Surrogate-model predictions

{"formula": "P4/mbm V3B2(100) on Im-3m Cr(110)", "xc": "surrogate r²SCAN+rVV10", "work of separation (WoS) [J/m²]": 5.1}
{"formula": "P63/mmc MoTe2(0001) on a R-3m CsICl2(11-20) substrate", "xc": "surrogate r²SCAN+rVV10", "work of separation (WoS) [J/m²]": 0.2}
{"formula": "Pm-3m SrMnO3(100) on a P-43m Cu3TaSe4(100) substrate", "xc": "surrogate r²SCAN+rVV10", "work of separation (WoS) [J/m²]": 1.1}
{"formula": "I41/amd Sn(100) on a Pm-3m TiTc(110) substrate", "xc": "surrogate r²SCAN+rVV10", "work of separation (WoS) [J/m²]": 3.2}